A fitted model's guesses (not calculations)

formula, symmetry, functional, remark, estimated band gap [eV]
Mn3In2Ge2Bi2Au3, Imm2, ML-HSE06 with spin-orbit coupling, -, 0.00
rhombohedral Na3Co3Mo4S2O24, #146, ML-HSE06 hybrid DFT, -, 3.76
GaAc2TiO5N, Cm, ML-HSE06 hybrid DFT, -, 3.64
monoclinic Cs4Rb2Ti2O7, #14, ML-HSE06 hybrid DFT, -, 4.85
orthorhombic Cs2LiLuAs2, #72, ML-HSE06 hybrid DFT, -, 1.94
monoclinic K3Ag2IO6, #12, ML-HSE06 hybrid DFT, -, 2.30
monoclinic Ni(OH)F, #14, ML-HSE06 hybrid DFT, -, 5.16
RbLa3CuMo3O14, P1, ML-HSE06 hybrid DFT, -, 1.78
triclinic CsK2Fe3(P2O7)2Br, #2, ML-HSE06 hybrid DFT, -, 3.96
Cs3SCl, Pnma, ML-HSE06 with spin-orbit coupling, -, 3.00
monoclinic Sr3In2O6, #4, ML-GW (G₀W₀@r2SCAN), -, 3.59
SrGa4Te4S3, Cm, ML-HSE06+D3, -, 2.32
triclinic La3Ge5Bi5Rh2O25, #2, ML-G0W0 with spin-orbit coupling, -, 3.04
paracelsian-type SrGa2Si2O8, -, ML-HSE06 hybrid DFT, -, 5.98
AgGaCl5, C2/c, ML-HSE06 hybrid DFT, -, 1.38
Rb3B6H12S4Br, P63mc, ML-HSE06 hybrid DFT, -, 6.08
cubic Ba2YTiO6, #225, ML-HSE06 hybrid DFT, -, 0.00
monoclinic CdZnO2, #15, ML-HSE06 hybrid DFT, -, 1.61
monoclinic ErTl3SiSe5, #11, an ML model of an optimally tuned hybrid with spin-orbit coupling, 4f levels left out, 1.85
monoclinic Si5H7Br3N2O, #14, ML-HSE06 hybrid DFT, -, 4.43
TbBiSe3, R3m, ML-HSE06 hybrid DFT, 4f levels left out, 1.61
orthorhombic beryllium diphosphide, #20, ML-HSE06 hybrid DFT, -, 1.64
C18H18Eu2S2O22, P-1, ML-HSE06 hybrid DFT, -, 2.40
tetragonal HgBaSi2P4, #82, ML-HSE06 hybrid DFT, -, 1.36